| Compound | Symmetry | Method | Crystal binding energy relative to isolated atoms [eV per atom] |
|---|---|---|---|
| orthorhombic La<sub>4</sub>Zn<sub>3</sub>Ge (lanthanum zinc germanide) | No. 25 | ML-DFT-r2SCAN | 3.49 |
| FeNi3Be2 | I-42m | ML-DFT-r2SCAN | 4.65 |
| orthorhombic Zr<sub>8</sub>Co<sub>3</sub>O (zirconium cobalt oxide) | No. 21 | ML-DFT-r2SCAN | 5.86 |
| rhombohedral In<sub>3</sub>Zr<sub>2</sub>CN<sub>4</sub> | No. 166 | ML-DFT-r2SCAN | 5.16 |
| tetragonal Mg-Ti-Zn compound MgTiZn<sub>6</sub> | No. 123 | ML-DFT-r2SCAN | 2.01 |
| orthorhombic MnMo<sub>2</sub>O<sub>6</sub> (manganese molybdenum oxide) | No. 60 | ML-DFT-r2SCAN | 5.57 |
| WFeCo6 | P4/mmm | ML-DFT-r2SCAN | 5.02 |
| triclinic Hf<sub>2</sub>TcZr<sub>3</sub>I (hafnium technetium zirconium iodide) | No. 2 | ML-r2SCAN+rVV10 | 5.94 |
| K3PaSi2O8 | P-3m1 | ML-r2SCAN+rVV10 | 6.02 |
| rhombohedral La<sub>8</sub>P<sub>3</sub>Te<sub>4</sub>Se | No. 166 | ML-r2SCAN+rVV10 | 5.56 |
| orthorhombic SrBrCl | No. 62 | ML-r2SCAN+rVV10 | 4.25 |
| KB4O6 | R-3 | ML-DFT-r2SCAN | 6.36 |